Surrogate-model predictions

Crystal & Symmetry & System & Functional & Remark & Result \\
\hline
fluorite CeO2 & - & nearest-neighbor pair of substitutional Te on the O sublattice and Fe at a Ce site & ML-predicted HSE06 & shallow levels aren't counted & +4/+2 transition level relative to the CBM (downward) 2.42 eV \\
zinc-blende GaSb & - & interstitial Cr directly beside substitutional Re on the Ga site & ML-predicted HSE06 & shallow levels aren't counted & +1/0 level below the conduction band minimum 0.38 eV \\
zinc-blende GaP & - & In_Ga-C_i complex & estimated HSE06 & shallow levels aren't counted & transition level below conduction band (+2/+1) 2.18 eV \\
cubic BN & - & Cr at an interstitial site and substitutional Na on the B site on neighbouring sites & ML-estimated HSE06 & shallow levels aren't counted & +2/+1 thermodynamic level below the CBM 5.69 eV \\
α-Al2O3 & - & potassium interstitial beside an extra, interstitial carbon atom & ML-HSE06 & shallow levels aren't counted & energy of the 0/-1 transition below the conduction band bottom 3.09 eV \\
polar orthorhombic HfO2 & Pca21 & Sc_Hf-Na_i complex & estimated HSE06 & shallow levels aren't counted & E_C − ε(+1/0) 5.58 eV \\
rock-salt MgO & - & Ni at an interstitial site directly beside N occupying one O site & estimated HSE06 & shallow levels aren't counted & CBM-referenced depth of ε(0/-1) 1.69 eV \\
rutile TiO2 & P42/mnm & tantalum substituting for titanium beside nitrogen on the oxygen site & surrogate HSE06 & shallow levels aren't counted & transition level below conduction band (+6/0) 1.89 eV \\
4H-SiC & - & 1NN complex of P on the C sublattice with a single Mn interstitial & estimated HSE06 & shallow levels aren't counted & distance of the +3/+2 level below the conduction band 2.63 eV \\
cubic diamond (C) & - & first-neighbour pair formed by O occupying one C site and the Sb-on-C substitution & ML-predicted HSE06 & shallow levels aren't counted & 0/-1 thermodynamic level below the CBM 1.72 eV \\
monoclinic ZrO2 & P21/c & nearest-neighbor pair of a manganese atom occupying a zirconium site and substitutional lanthanum on the zirconium sublattice & ML-HSE06 & shallow levels aren't counted & transition level below conduction band (+2/+1) 4.84 eV \\
zinc-blende ZnSe & F-43m & substitutional tantalum on the zinc sublattice beside a Si_Se substitution & ML-HSE06 & shallow levels aren't counted & energy of the 0/-1 transition below the conduction band bottom 1.34 eV \\
zinc-blende aluminum arsenide & - & complex of a H interstitial and a vanadium interstitial & ML-predicted HSE & shallow levels aren't counted & E$_{CBM}$ - E(2+/3+) 2.05 eV \\
In0.5Ga0.5As, with In and Ga in alternate (001) planes (the real alloy is mostly random) & - & Na on In's site next to Zn on Ga's site & ML-estimated HSE06 & shallow levels aren't counted & ε(0/-1) measured down from the conduction band edge 0.52 eV \\